rhombohedral HfZr3Nb5Ni7B8 in R-3m, No. 166; ML-r2SCAN meta-GGA; reflectance at 633 nm: 52.8 %